Estimates, from a fitted model

# ML-estimated band gap [electron volts]
Br1 I3 Li1 Rh1 is 1.38
Na2 Ni1 S8 Sn3 is 1.53
Ba2Lu0.54Sc0.46SbO6 is 4.32
H9 Mn1 Na2 is 3.38
Fe0.9Mn0.1Te is 0.56
Na6 O7 Si2 is 5.43
Hg1 Li2 Se4 Sn1 is 1.50
In3 Se6 Y1 is 1.27
La2ZnMnO6 is 2.03
Bi3 H3 Mn1 O5 S3 is 1.47
RbLa2CuS4 (Cmcm) is 2.16
Cu1 K1 Se4 Tb2 is 1.62
K2Ba0.25P0.75Nb2Se11 is 1.52
Ti3MoN6 is 1.34
CsCeCdSe2.7Te0.3 is 2.28
TiSe1.92S0.08 is 0.08
Ba2 Cr1 O6 Ta1 (P2_1/c) is 2.60
Br7 Ga1 Te1 is 2.61
AlP0.85V0.15O4 is 4.31
CdC4S2I2 is 2.60
Y3Ni0.5Si0.7B0.3S7 is 1.93
RbK1.9Cs0.1P is 1.15
Be1 Ge1 Li2 Te4 is 1.21
Ag2 Ge1 S4 Tl2 is 2.09